crystal & functional & remark & E_form [eV per atom] \\
\hline
amorphous germanium-arsenic-selenium-sulfur (13 at.% Ge, 7 at.% As, 14 at.% Se and 66 at.% S) & ML-r2SCAN+D3 & a learned potential made the glass & -0.07 \\